Machine-learning estimates, not calculations

Sr on the Ga sublattice next to one Si atom in place of a host Ga atom in zinc-blende GaAs was studied in estimated HSE06, where its binding energy, neutral complex from neutral partners equals 1.7 eV.

Within ML-predicted r2SCAN, Fe_i with charge 0 in InGaZnO4 (P2/m) (ordered crystalline) is found to have a kinetic barrier to long-range diffusion of 0.49 eV.

Within estimated r2SCAN, substitutional P on the Ti sublattice diffusing with a Ti vacancy in Ti (P63/mmc) (hcp) is found to have a long-range migration barrier of 1.18 eV.

Within ML-HSE06, the Ag-on-C substitution with a single Sn atom replacing C as its nearest neighbour in diamond is found to have a stabilization energy of the pair in Ag_C(-1) + Sn_C(0) → Ag_C–Sn_C(-1) of 3.34 eV.

Within surrogate HSE06, Sc on La's site next to Si on La's site in hexagonal La2O3 is found to have a binding energy associated with Sc_La(+1) + Si_La(+1) → Sc_La–Si_La(+2) of 0.36 eV.

Within ML-predicted HSE06, the Hf_Al substitutional defect and substitutional P on the Al site on neighbouring sites in wurtzite AlN (P63mc) (remark: shallow levels aren't counted) is found to have a -1/-2 charge-state transition energy above the VBM of 5.24 eV.

Within estimated HSE06, a Cu interstitial beside interstitial Co in diamond-cubic Ge (Fd-3m) is found to have a binding energy (Fermi level at the valence band's top) of -0.13 eV.

Within estimated HSE06, the nearest-neighbour pair of Y substituting for Al and the Ta-on-Al substitution in α-Al2O3 (remark: shallow levels aren't counted) is found to have a transition level for +2/+1 relative to the VBM of 4.64 eV.

Within ML-HSE06, the 1NN complex of an extra Na atom between lattice sites with the F-on-O substitution in quartz (SiO2) (P3221) (remark: shallow levels aren't counted) is found to have a ε(0/-2) referenced to the valence band edge of 7.59 eV.

Within estimated r2SCAN, interstitial Ta [+1] in SiC (P63mc) (4H) is found to have a migration barrier of 2.46 eV.

Within surrogate HSE06, the nearest-neighbour pair of the C-on-O substitution and interstitial Na in β-Ga2O3 is found to have a binding energy associated with C_O(0) + Na_i(+1) → C_O–Na_i(+1) of 0.05 eV.

Within ML-r2SCAN, Mg_int with charge 0 in monoclinic HfO2 is found to have a diffusion barrier of 2.32 eV.

A nearest-neighbor pair of substitutional Lu on the Zr sublattice and K in place of one Zr atom in monoclinic ZrO2 was studied in ML-predicted HSE06, where its energy gain upon K_Zr(-1) + Lu_Zr(-1) → K_Zr–Lu_Zr(-2) equals 0.2 eV.

Within ML-estimated HSE06, Ca at a La site paired with Mn replacing an Al atom in rhombohedral LaAlO3 is found to have a stabilization energy of the pair in Ca_La(-1) + Mn_Al(+2) → Ca_La–Mn_Al(+1) of 0.49 eV.

The I_Te-Sr_Cd pair in sphalerite-type CdTe was studied in ML-HSE06, where its binding energy for I_Te(+1) + Sr_Cd(0) → I_Te–Sr_Cd(+1) equals 0.18 eV.

The V_Sr defect adjacent to a single B atom replacing Sr in tetragonal SrTiO3 (I4/mcm) was studied in estimated HSE06, where its E_B (neutral) equals 2.72 eV.

Be on interstitial sites in charge state +2 in LiTaO3 (rhombohedral) was studied in estimated r2SCAN, where its energy barrier for diffusion (excluding formation) equals 0.95 eV.

F on O's site next to Na on Zr's site in zircon, ZrSiO4 was studied in ML-estimated HSE06, where its reaction energy gain for F_O(+1) + Na_Zr(0) → F_O–Na_Zr(+1) equals 0.87 eV.

Within surrogate HSE06, an empty Sn lattice site with one B atom in place of a host Sn atom as its nearest neighbour in alpha-SnO (P4/nmm) is found to have a binding energy (positive if they attract) (Fermi level at the conduction band's bottom) of 0.58 eV.

Zn substituting for Si paired with an extra, interstitial H atom in β-Si3N4 was studied in surrogate HSE06 (remark: shallow levels aren't counted), where its transition level above valence band (-1/-3) equals 4.8 eV.

The Nb_Ti-V_Ti pair in TiC (rock-salt) was studied in estimated r2SCAN, where its energy barrier for diffusion (excluding formation) equals 5.33 eV.

Within surrogate HSE06, substitutional C on the O sublattice paired with a Zn atom at an interstitial site in wurtzite ZnO (P63mc) (remark: shallow levels aren't counted) is found to have a charge transition level (+2/+1) below the conduction band minimum of 1.82 eV.

Hf substituting for In and the Na_In substitutional defect side by side in bixbyite In2O3 was studied in ML-predicted HSE06 (remark: shallow levels aren't counted), where its thermodynamic +2/+1 level above the valence band equals 0.04 eV.

The Mn_i defect and a single W atom replacing Ga side by side in zinc-blende GaP (F-43m) was studied in surrogate HSE06, where its binding energy (attraction positive) for W_Ga(+1) + Mn_i(+1) → W_Ga–Mn_i(+2) equals 0.17 eV.